* Li10B14O25Br2 (F23): ML-r2SCAN maximum longitudinal piezoelectric coefficient e33* 0.13 C m⁻²
* La1 Ni4 Sc2 (No. 71): ML-r2SCAN 12 component of the elastic stiffness tensor in Voigt notation 81 GPa